Q: What does ML-r2SCAN+rVV10 give for R-3m TlErS2(0001) on Cmcm FeAl6(111), fit 2 (remark: this method failed a lab check)?
A: The ideal work of separation (W_sep) is 0.47 J m-2.